# A fitted model's guesses for real and hypothetical materials

We ran ML-r2SCAN+rVV10 on orthorhombic RbK₂InSb₂ (Ibam, No. 72) and found that its distance to the next valence band is 0.017 eV.
When triclinic C₁₇H₁₄N₂Ta₄ (P1̄, No. 2) is calculated with ML-r2SCAN+rVV10, the distance to the next valence band is 0.061 eV.